Machine-learning estimates, not calculations

* 4H-silicon carbide, vacancy-mediated fluorine diffusion on the silicon sublattice, q=-1: ML-HSE06 migration barrier 6.71 eV